# Learned estimates of DFT results for real and hypothetical materials (not simulated directly)

ML-r²SCAN run on Y2Au4In3Al (space group C2/c) finished: cohesive energy = 3.90 eV/atom
ML-r2SCAN+U run on BaNi2V2O8 (space group R-3), for T = 300 K finished: frequency below which heat is carried (50%) = 58.8 cm-1
ML-r²SCAN run on KCl (space group Fm-3m), (100) surface, from the bulk band edges finished: electron affinity = 0.79 eV
ML-r2SCAN+rVV10 run on CuAu(101) on BiOCl(001) (matlockite structure) (remark: this method failed a lab check) finished: work of adhesion (at most twice the metal's surface energy) = 0.420 J/m²
ML-r²SCAN run on MgCdGe2As4 (space group I-4), at 300 K finished: tunnelling percent of conductivity = 1.0
ML-r²SCAN run on Y2Ti2CdCo (space group R-3) finished: width of hyperbolic range = 0.000 eV
ML-r2SCAN shifted to the HSE06 gap run on Li2TlPaF8 (space group I-4m2) finished: onset of direct absorption at 10 per μm = 4.71 eV
ML-r2SCAN with HSE06 band edges run on SeO3 (space group R-3c), O vacancy (remark: further charges may be stable) finished: transition level below conduction band (0/-1) = 0.59 eV
ML-r²SCAN run on Sr2In2O5 (space group Pnma) finished: longitudinal sound speed = 5.30 km/s
ML-r2SCAN+SOC run on RbCaBiBr6 (space group P312) finished: conduction spin splitting = 148.3 meV
ML-r²SCAN run on BaCa2RuO5 (space group Immm), at 300 K finished: tunnelling percent of conductivity = 7.5
ML-r²SCAN run on TaW2Mo (space group P1) finished: cohesive energy = 7.52 eV/atom
ML-r²SCAN run on Sn3Tc2Ni (space group P-3m1) finished: states at Fermi level = 0.600 per eV per atom
ML-r²SCAN run on CeRhSi (space group P-62m) finished: hydrostatic bulk modulus = 114 GPa
ML-r²SCAN run on EuPd2In2 (space group P4/nmm) finished: interband ε2 (1.25 eV) = 23.2
ML-r²SCAN run on ScGaZn (space group Pnma) finished: reflectance (550 nm) = 48.3 %